Machine-learning estimates, not calculations

NbTe4(110) [P4/mcc]/ZnS(110) [F-43m] stack
functional: ML-r2SCAN+rVV10
remark: this method failed a lab check: work of separation
work per unit area to separate the interface into two free surfaces: 0.24 J m-2

LaYO3(100) [Pnma]/BeS(110) [F-43m] stack
functional: ML-r2SCAN+rVV10
work per unit area to separate the interface into two free surfaces: 1.44 J m-2